All results below come from a machine-learned surrogate that estimates what the named method would give; none is a calculation or measurement. Some random noise has been added.

If you need the complex binding energy (sum of the two neutral formation energies minus that of the neutral pair) for a single S atom replacing Ge in the first coordination shell of Ba on the Ge sublattice in SiGe (F-43m), surrogate HSE06 gives 2.4 eV.
Method: surrogate HSE06; property: pair dissociation energy (energy needed to split the neutral pair into isolated neutral defects); structure: the 1NN complex of Ni occupying one Ge site with interstitial Sc in SiGe, ordered as zinc blende (the real alloy is random); value: 2.18 eV.
The surrogate HSE06 functional places the total association energy (energy released when the vacancy and all dopants come together, all species neutral) for a complex of one vacancy and two C and one B on adjoining lattice sites in Si at 1.4 eV.
Q: What is the surrogate HSE06 vacancy-dopant cluster binding energy (amount by which the neutral cluster lies below all its isolated neutral parts) for the vacancy-dopant cluster S2C2V in silicon? A: about 7.3 eV.
In the case of the nearest-neighbour pair of the Ge-on-Si substitution and a single Zr interstitial in silicon, the binding energy (neutral pair relative to its separate neutral parts, positive if bound) from surrogate HSE06 is 0.40 eV.
For Mo on the Si sublattice and one Ti atom in an interstitial position on neighbouring sites in silicon, surrogate HSE06 gives the defect-pair binding energy (all species neutral, positive for attraction) as 2.2 eV.
The value we adopt for the surrogate HSE06 incremental interstitial binding energy of N at an interstitial site attached to a vacancy decorated with three In on adjacent substitutional sites in Ge (remark: all defects neutral) is 3.6 eV.
Here the stepwise interstitial binding energy for H at an interstitial site bound to a complex of one vacancy and four Bi on adjoining lattice sites in Ge (Fd-3m) (remark: all defects neutral) is given by surrogate HSE06 as about 0.6 eV.
Property: binding energy (energy released when two neutral defects form a neutral pair); system: the first-neighbour pair formed by the Pd_i defect and the Bi_Si substitutional defect in Si; surrogate HSE06 value: 0.4 eV.
